Learned estimates of DFT results for materials that may not exist (not simulated directly)

| compound | space group | theory | n_c(589 nm) |
|---|---|---|---|
| CdI2 | P3m1 | ML-r²SCAN shifted to the HSE06 gap + spin-orbit coupling | 2.35 |